Estimates for ideal, clean interfaces

Formula & Functional & Remark & Work of separation [J/m²] \\
\hline
Pnma Co2Si(100) on F-43m BAs(110) & surrogate r2SCAN+rVV10 & this method failed a lab check: work of separation & 3.16 \\
ZrNi$_{3}$ (0001) [P6$_{3}$/mmc] with a MgAu (111) [Pm$\bar{3}$m] overlayer & surrogate r2SCAN+rVV10 & - & 2.73 \\
P4mm BaTiO3(100) on Pm-3m KMgH3(100) & surrogate r2SCAN+rVV10 & - & 0.96 \\
PrHg (111) [Pm$\bar{3}$m] with a LaSn$_{3}$ (110) [Pm$\bar{3}$m] overlayer & surrogate r2SCAN+rVV10 & - & 2.07 \\
CuZn (110) in contact with VN (110) & surrogate r2SCAN+rVV10 & this method has passed no lab check, and failed one on pairs that react & 2.73 \\
Ag(111) on RuB2(210) (ruthenium diboride structure) & surrogate r2SCAN+rVV10 & this method has passed no lab check, and failed one on pairs that react & 2.45 \\
ZnSe (100) [F$\bar{4}$3m] with a HoN (100) [Fm$\bar{3}$m] overlayer & surrogate r2SCAN+rVV10 & - & 1.04 \\
Cr (100) [Im$\bar{3}$m] with a Ni$_{3}$S$_{2}$ (21$\bar{3}$1) [R32] overlayer & surrogate r2SCAN+rVV10 & - & 3.09 \\
Cu$_{3}$Au (111) in contact with Ta-terminated Ta$_{2}$N (10$\bar{1}$1) & surrogate r2SCAN+rVV10 & this method has passed no lab check, and failed one on pairs that react & 3.84 \\
CaWO$_{4}$ (001) [I4$_{1}$/a] with a Pd$_{4}$S (001) [P$\bar{4}$2$_{1}$c] overlayer & surrogate r2SCAN+rVV10 & this method failed a lab check: work of separation & 1.04 \\
TaIr$_{3}$ (110) [Pm$\bar{3}$m] with a Ta (110) [Im$\bar{3}$m] overlayer & surrogate r2SCAN+rVV10 & - & 6.01 \\
Pm-3m TiRe(110) on I4/mmm Pt2Si(101) & surrogate r2SCAN+rVV10 & - & 4.04 \\
Pd (001) in contact with Ta$_{3}$N$_{5}$ (110) & surrogate r2SCAN+rVV10 & this method failed its lab check & 2.16 \\
Nb$_{3}$Pt (110) [Pm$\bar{3}$n] with a LaGa$_{2}$ (10$\bar{1}$2) [P6/mmm] overlayer & surrogate r2SCAN+rVV10 & - & 3.18 \\
As$_{2}$Se$_{3}$ (010) [P2$_{1}$/c] with a Rb$_{2}$O (111) [Fm$\bar{3}$m] overlayer & surrogate r2SCAN+rVV10 & - & 0.43 \\
CaMg$_{2}$Sb$_{2}$ (0001) [P$\bar{3}$m1] with a Cs$_{2}$HgO$_{2}$ (101) [I4/mmm] overlayer & surrogate r2SCAN+rVV10 & - & 0.79 \\
GaAsO$_{4}$ (01$\bar{1}$2) [P3$_{1}$21] with a Ca$_{4}$Bi$_{2}$O (001) [I4/mmm] overlayer & surrogate r2SCAN+rVV10 & - & 1.25 \\
LaZn$_{5}$ (0001) [P6/mmm] with a NiS (11$\bar{2}$0) [R3m] overlayer & surrogate r2SCAN+rVV10 & - & 1.95 \\
NbB (001) [Cmcm] with a Hf$_{2}$Si (101) [I4/mcm] overlayer & surrogate r2SCAN+rVV10 & - & 4.51 \\
Im-3m W(100) on Pnma SrHfO3(101) & surrogate r2SCAN+rVV10 & this method failed a lab check: work of separation & 2.15 \\
P4/mmm FePt(001) on Cmcm ZrSi2(010) & surrogate r2SCAN+rVV10 & - & 5.07 \\
Pnma SrZrO3(101) on Fm-3m RbH(100) & surrogate r2SCAN+rVV10 & - & 1.58 \\
NdCd (100) [Pm$\bar{3}$m] with a MnPt (101) [P4/mmm] overlayer & surrogate r2SCAN+rVV10 & - & 3.01 \\
Cs$_{2}$S (100) [Pnma] with an Ir (111) [Fm$\bar{3}$m] overlayer & surrogate r2SCAN+rVV10 & this method failed a lab check: work of separation & 0.77 \\
AgInTe$_{2}$ (110) [I$\bar{4}$2d] with a TiC (100) [Fm$\bar{3}$m] overlayer & surrogate r2SCAN+rVV10 & this method failed a lab check: work of separation & 0.75 \\
Pnma PtSi(100) on Fm-3m RbH(100) & surrogate r2SCAN+rVV10 & this method failed a lab check: work of separation & 1.03 \\
KI (110) [Fm$\bar{3}$m] with a PrMg (110) [Pm$\bar{3}$m] overlayer & surrogate r2SCAN+rVV10 & this method failed a lab check: work of separation & 0.39 \\
ZnS (100) [F$\bar{4}$3m] with a Sb$_{2}$Se$_{3}$ (100) [Pnma] overlayer & surrogate r2SCAN+rVV10 & - & 0.41 \\
Ti$_{2}$GaN (10$\bar{1}$0) [P6$_{3}$/mmc] with a Bi (0001) [R$\bar{3}$m] overlayer & surrogate r2SCAN+rVV10 & - & 1.03 \\
ZrO$_{2}$ (210) [Pca2$_{1}$] with a Pt$_{2}$B (0001) [P6$_{3}$/mmc] overlayer & surrogate r2SCAN+rVV10 & this method failed a lab check: work of separation & 1.42 \\
Pm-3m TmAu(111) on P3112 V6C5(0001) & surrogate r2SCAN+rVV10 & - & 3.55 \\
MoSe$_{2}$ (0001) [P6$_{3}$/mmc] with a MoO$_{2}$ (100) [P2$_{1}$/c] overlayer & surrogate r2SCAN+rVV10 & this method failed a lab check: work of separation & 0.53 \\